Estimates, from a fitted model

Columns: ML-estimated enthalpy of formation [eV/atom]; ML-estimated melting point [kelvins]; ML-estimated bulk modulus [GPa]
Yb₄Sn₃ intermetallic | -0.75 1400 50
strontium europium copper oxide SrEu₂CuO₅ (Pnma) | -2.8 1900 119
NdClGe | -1.7 1400 62
NbAl₀.₉₈Ru₁.₀₂ intermetallic | -0.51 2000 213
FeIn₃ intermetallic | -0.02 950 72
yttrium carbide YC | -0.56 2300 113
Cd₂As₃Cl | -0.38 920 43.0
rubidium potassium lanthanum chloride Rb₂KLaCl₆ | -2.4 990 16.0
NaPO₂F₂ | -2.7 650 20.6
MoSeO₅ | -1.5 780 34.5
Sr₂Hg intermetallic (I4/mmm) | -0.37 1000 22.0
P₂Au (Fm3̄m) | -0.12 1100 95
zirconium antimonide ZrSb | -0.9 2000 95
NiSb₂S₄ | -0.37 910 33.5
Sm3InFeS7 (P63) | -1.7 1600 64
chromium iodide CrI₄ | -0.46 680 14.8
ON₀.₉₂₅₇H₀.₀₀₉₄ | 0.11 250 7.7
thallium silver sulfide TlAgS₂ | -0.19 880 45.5
Nd₂CF₂ | -2.6 1900 93
Ca₂MgP₂(H₂Se₅)₂ | -0.71 800 28.0
Ag₇SbS₆ | -0.16 980 41.9
calcium cerium oxide CaCeO₃ | -3.6 2200 120
NaH₂BrO | -1.4 580 20.8
zirconium cadmium oxide Zr₀.₇₄Cd₀.₂₆O₂ | -3.3 2100 178
europium cobalt oxide EuCoO₃ | -2.4 1900 177
tin telluride SnTe₂ | -0.21 840 29.0
Tm₂In₁₇ intermetallic | -0.23 680 49.9
BaFe₂S₀.₁₇Se₂.₈₃ (Pnma) | -1.0 1300 34.0
Co₂SO₅ | -1.5 1300 78
Al₉Os₂ intermetallic | -0.38 1500 134
lutetium oxide Lu₅O | -1.1 1900 70